Surrogate-model predictions

With ML-HSE06, we obtain for the Sb_Ge-Cu_i pair in alpha-Ge a binding energy (positive if they attract) (Fermi level at the conduction band's bottom) of -0.11 eV.
Calculations on the Li_In substitutional defect immediately neighbouring C at a site normally held by P in ZB InP with ML-predicted HSE06 yield a neutral complex dissociation energy of 0.72 eV.